crystal  space group  system  theory  remark  result
TiN (001)–Y2SiO5 (−111) interface  -  -  ML-r2SCAN+rVV10  this method failed a lab check  work of separation (WoS) 1.16 J/m2
RbMn4(PO4)3  Pnnm, No. 58  -  ML-r2SCAN+U  -  compression modulus 79 GPa
Fe7Ge3  C2/m, No. 12  (0 1 0) facet  ML-r²SCAN  -  r2SCAN-calculated adsorption energy E_ads for CO -1.70 eV
Sb5Zn4  I4/mmm, No. 139  (2 1 1) facet  ML-r²SCAN  -  surface energy per unit area 0.33 J/m2
largely disordered BeTa on amorphous ZrO2 with 2 O/nm² between them  -  -  ML-r²SCAN  a learned potential made the glass; this method failed a lab check  effective work function 3.67 eV
TaPO4  Cmcm, No. 63  -  ML-r2SCAN+U  without LO-TO splitting  highest phonon wavenumber at q = 0 (without LO–TO splitting) 1113 1/cm
Ga31SbO48  P1  (11-1) surface, from the bulk band edges  ML-HSE06  -  IP 6.54 eV
Re (0001)–Ti-terminated Ti5Si3 (0001) interface  -  -  ML-r2SCAN+rVV10  this method failed a lab check  work of separation (WoS) 4.13 J/m2
BaOs(PO4)2  C2/m, No. 12  -  ML-r²SCAN  -  electron effective mass m* 11.2 m_e
YRhGaSb3  P-3m1, No. 164  -  ML-PBEsol  -  resistivity ρ at 300 K 53 micro-ohm cm
Cr4SiSe8  C2  -  ML-r²SCAN  without LO-TO splitting  highest phonon wavenumber at q = 0 (without LO–TO splitting) 375 1/cm
Ag2Sc4O7  C2/c, No. 15  (1 1 0) facet  ML-r2SCAN+rVV10  -  IP 5.58 eV
amorphous TaSiPYOx (Ta:Si:P:Y = 52:33:10:5)  -  -  ML-r2SCAN+rVV10  a learned potential made the glass  per-atom formation energy -2.97 eV/atom
Fd-3m LaPt2(111) on F-43m AlSb(111)B  -  -  ML-r2SCAN+rVV10  this method failed a lab check  work of interfacial separation 2.46 J/m2
BiCuGe2S6  C2/c, No. 15  -  ML-r²SCAN  -  mh* 1.57 m_e
Zr4AsSe5  C2/m, No. 12  (1 0 0) facet  an ML model of the study of adsorption in HSE06 (starting from r2SCAN+rVV10's structures)  -  E_ads of CO (HSE06) -0.57 eV
Cs2CoSe2  Ibam, No. 72  absolute temperature 300 K  ML-r2SCAN+rVV10  -  isotopically pure lattice thermal conductivity 0.91 W/(m·K)
BaZrO3/BaZrxSn1−xO3 (x = 0.75) interface, (001) orientation, at the in-plane lattice constant of Sr0.5Pb0.5Zr0.25Hf0.75O3  -  -  an ML model of a dielectric-dependent hybrid + spin-orbit coupling  this method failed a lab check  CBO (BaZr0.75Sn0.25O3 − BaZrO3) 0.40 eV
Ge (111) covered by Pd3B  -  -  ML-r2SCAN with HSE06 band edges  this method failed a lab check  barrier height ΦBn 0.66 eV
TbBi2O4Cl  P4/mmm  at 300 K  ML-r²SCAN  -  isotopically pure lattice thermal conductivity 6.8 W/(m·K)
Mg7ScIn6AgSe18  R3c, No. 161  -  ML-r²SCAN  -  electron effective mass m* 0.183 m_e
Si1−xGex (x = 0.90625)/AlxGa1−xAs (x = 0.75) interface, (001) orientation, at the in-plane lattice constant of ZnSe0.9375Te0.0625  -  -  ML-HSE06 + spin-orbit coupling  this method failed a lab check  VBO (Si0.09375Ge0.90625 − Al0.75Ga0.25As) 1.02 eV
ZnMnF4  Cmmm, No. 65  -  ML-HSE06  -  ion-clamped dielectric constant 2.27
Sr7Nd2Zn20  P63/mmc, No. 194  -  ML-r²SCAN  -  compression modulus 48.2 GPa
Ag (111)–B-terminated Ta2B (001) interface  -  -  ML-r2SCAN+rVV10  this method failed a lab check  work of separation (WoS) 2.62 J/m2
Ca2N/monolayer WSi2N4 contact  -  -  ML-r2SCAN+rVV10 with HSE06 band edges  this method failed a lab check  barrier height ΦBn 0.20 eV
LaHf4W3  I-42d, No. 122  -  ML-r²SCAN  -  intraband plasma frequency 2.57 eV
NaCaLuH6  P-6, No. 174  -  ML-r²SCAN  -  ion-clamped dielectric constant 4.02
amorphous Ge–Si–Se–S (15 at.% Ge, 34 at.% Si, 28 at.% Se and 23 at.% S)  -  -  ML-r2SCAN+rVV10  a learned potential made the glass  per-atom formation energy -0.29 eV/atom
amorphous Si-Y-Li-O-N (cation ratio Si:Y:Li = 85:8:7, N/(N+O) = 0.08)  -  -  ML-r2SCAN+rVV10  a learned potential made the glass  per-atom formation energy -2.83 eV/atom
In3ScN4  Pmn21, No. 31  (0 1 0) facet  an ML model of the study of adsorption in HSE06+D4 (starting from r2SCAN's structures)  -  S* adsorption energy ΔE_ads (hybrid DFT, HSE06+D4) -0.66 eV
AgZn  Pm-3m, No. 221  -  ML-r²SCAN  -  resistivity ρ at 300 K 5.4 micro-ohm cm